This document contains no calculations or measurements, only machine-learned estimates of what each named method would give. Some random noise has been added.

With ML-estimated HSE, the binding energy of the complex (neutral pair from neutral constituents, > 0 is attractive) for the Zr–Ru complex (Zr_{Ge}–Ru_{Ge}) in zinc-blende Si0.5Ge0.5 (an ordered alloy) is about 0.8 eV.
Note on Fe on Si's site next to interstitial Zr in zinc-blende SiGe (F-43m, an ordered alloy): binding energy (positive if they attract) (between neutral defects) with ML-estimated HSE is about 2.0 eV.
With exchange and correlation described by ML-estimated HSE, the binding energy of the complex for neutral defects (energy cost of separating the pair) for the Br-Na pair (Br_Ge–Na_Ge) in zinc-blende Si0.5Ge0.5 (an ordered alloy) is 3.1 eV.
The ML-estimated HSE functional places the total vacancy-dopant binding energy for a dopant-vacancy complex of composition Te2Al2V in diamond-cubic Ge (Fd-3m, cubic) (remark: all defects neutral) at about 5.8 eV.
